Predictions of a model fitted to DFT for real and hypothetical materials

Q: What does ML-DD-r2SCANH with spin-orbit coupling give for CuMgScSe3 (Cm, #8)?
A: The bandgap difference (lowest direct − fundamental, DD-r2SCANH) is 0.226 eV.

Q: What does ML-DFT-r2SCAN give for La2GeBiPt2 (I41md)?
A: The longitudinal wave velocity is 3.52 km/s.

Task: estimate the ML-DFT-r2SCAN result for Y2(HAsO3)3 (P63/m).
Answer: F_vib(200 K) 88.5 meV/atom

Q: What does ML-DFT-r2SCAN give for U8PTe4S3 (R-3m, #166)?
A: The worst-axis ρ0λ is 128 ×10⁻¹⁶ Ω m².

Task: estimate the ML-DFT-PBEsol result for BaCuSb (F-43m, #216).
Answer: net spin moment 0.000 Bohr magnetons per atom

Q: What does ML-DFT-r2SCAN give for Ca2Zn3Fe2Ag (Cmcm, #63)?
A: The spectral reflectance R(λ) at 550 nm is 59.6 %.

Q: What does ML-r2SCAN+rVV10 shifted to the HSE06 gap give for Cs2Ag2USe4 (P1, #1)?
A: The E_onset (direct absorption, α = 10/μm) is 2.91 eV.

Task: estimate the ML-DFT-r2SCAN result for LiMg2AlTe4 (I-42m, #121).
Answer: absolute value of the hydrostatic piezoelectric charge coefficient 0.01 pC/N